At the ML-DFT (r2SCAN) level, GdTm₂₃TiSi₅O₄₈ (space group Pm, no. 6) shows a bulk modulus B of 153 GPa.

According to ML-DFT (r2SCAN), Na₃Sr₂Br₇ (space group Pnnm, no. 58) has a predicted electronic band gap of 5.0 eV.

At the ML-DFT (r2SCAN) level, a (210) slab of La₂Au₂Cd (space group P4/mbm, no. 127) shows a workfunction of 3.1 eV.

At the ML-DFT (r2SCAN) level, YPd₉Ga₂ (space group P4/mmm, no. 123) shows an E_form of -0.6 eV per atom.

At the ML-DFT (r2SCAN) level, Eu₂W₃O₁₂ (space group C2/c, no. 15) shows a modulus of rigidity (G) of 35 GPa.

At the ML-r²SCAN+rVV10 level, 1L-PtSe₂ supported on NiTe₂ shows an unrelaxed work of separation W_sep of 0.3 J/m^2.

At the ML-DFT (r2SCAN) level, La₃Sc₁₇FeCo₁₅ (space group P2/m, no. 10) shows a predicted electronic band gap of 0.0 eV.

At the ML-r²SCAN+rVV10 level, amorphous Ti76Hf12C12 oxide (remark: a learned potential made the glass) shows a formation energy of -3.2 eV per atom.

According to ML-DFT (r2SCAN), La₃CoGe₃ (space group C2/m, no. 12) has a bulk modulus B of 64 GPa.

According to ML-r²SCAN+rVV10, a (102) slab of AgAuO·H₂O (space group P2₁, no. 4) has a surface energy γ of 0.6 J/m^2.

According to ML-HSE06 + spin-orbit coupling, the Hg₀.₂₅Zn₀.₇₅Se₀.₉₃₇₅Te₀.₀₆₂₅/Al₀.₆₂₅Ga₀.₃₇₅As₀.₈₁₂₅Sb₀.₁₈₇₅ heterojunction on a (001) In₀.₅Al₀.₅As substrate (remark: this method failed a lab check) has a valence band offset E_v(Hg₀.₂₅Zn₀.₇₅Se₀.₉₃₇₅Te₀.₀₆₂₅) − E_v(Al₀.₆₂₅Ga₀.₃₇₅As₀.₈₁₂₅Sb₀.₁₈₇₅) of -0.5 eV.

At the ML-DFT (r2SCAN) level, Sr₃La₂O₅ (space group I4/mmm, no. 139) shows a plasma frequency of 3.4 eV.

According to ML-r²SCAN+rVV10 with HSE06 band edges, tetragonal Bi₂O₂Se (101) covered by tetragonal BaTiO₃ (100), coincidence cell 2 has a valence band offset E_v(BaTiO₃) − E_v(Bi₂O₂Se) of -1.5 eV.

At the ML-r²SCAN+rVV10 level, GaCO glass (atomic ratio Ga:C:O = 12:82:6, ρ = 2.307 g/cm³) (remark: a learned potential made the glass) shows a formation energy of 0.3 eV per atom.

According to ML-HSE06 + spin-orbit coupling, the In₀.₀₆₂₅Al₀.₅Ga₀.₄₃₇₅N/Ga₀.₇₅In₀.₂₅N heterojunction on a (10−10) In₀.₂₅Ga₀.₇₅N substrate (remark: this method failed a lab check) has a conduction band offset E_c(In₀.₂₅Ga₀.₇₅N) − E_c(In₀.₀₆₂₅Al₀.₅Ga₀.₄₃₇₅N) of -0.8 eV.

At the ML-r²SCAN+U level, the (101) surface of AgRbF6 (space group P-1) shows a surface energy γ of 0.1 J/m^2.

According to ML-r²SCAN+U and HSE06, Rb3Co(NO3)Cl4 (space group Pnma) has a low-frequency dielectric constant of 5.5.

According to ML-r²SCAN+rVV10, AsSbTe glass (atomic ratio As:Sb:Te = 26:37:37) (remark: a learned potential made the glass) has a mass density ρ_m of 5.8 g/cm³.

At the ML model of the study of adsorption in HSE06 (starting from r²SCAN's structures) level, a (130) slab of BiSr₂O₂(AsO₄) (space group Cmcm, no. 63) shows an OH adsorption energy (HSE06) of 1.6 eV.

According to ML-hybrid DFT (HSE06), RuOs₃Ge₄ (space group R3, no. 146) has a predicted electronic band gap of 0.8 eV.

At the ML-r²SCAN+rVV10 with HSE06 band edges level, Al3Sc(111) on Y2SiO5(001) (X2 oxyorthosilicate structure) shows an electron barrier height of 2.6 eV.

According to an ML model of a learned potential, Si–Ti–O–N glass (31.3 at.% Si, 5.1 at.% Ti, 45.2 at.% O and 18.4 at.% N) has a ρ_mass of 2.6 g/cm³.

According to ML-DFT (r2SCAN), a (010) slab of AgN₃O₄ (space group Pbca, no. 61) has a surface energy γ of 0.1 J/m^2.

According to ML-r²SCAN+rVV10 with HSE06 band edges, a TiN (001)/WO₃ (001) stack has an electron barrier height of 0.1 eV.

According to ML-r²SCAN+rVV10, the (01-15) surface of B8SbCS3O24 (space group R3m) has an ionization energy of 7.1 eV.

At the ML-r²SCAN+rVV10 level, the (110) surface of TlYP2Se6 (space group P21) shows a surface energy γ of 0.3 J/m^2.

According to ML-DFT (r2SCAN), La5Ir3Al2 (space group I213) has a bulk modulus B of 75 GPa.

At the ML-r²SCAN+rVV10 level, a (103) slab of Al₂CO (space group I-42d, no. 122) shows a surface energy γ of 2.5 J/m^2.

At the ML-DFT (r2SCAN) level, Ra3ZnSb2O9 (space group P3m1) shows a low-frequency dielectric constant of 19.

At the ML-DFT (r2SCAN) level, Ta₂O₅ (space group Pmma, no. 51) shows a hole effective mass of 2.3 mₑ.

According to ML-DFT (r2SCAN), As in the Ti matrix (T = 600 K) has a free energy change per solute atom on segregation from the bulk to grain boundaries of -0.5 eV.

At the ML-r²SCAN with HSE06 band edges level, HfZn2 on Si(111) (remark: this method failed a lab check) shows an electron barrier height of 0.4 eV.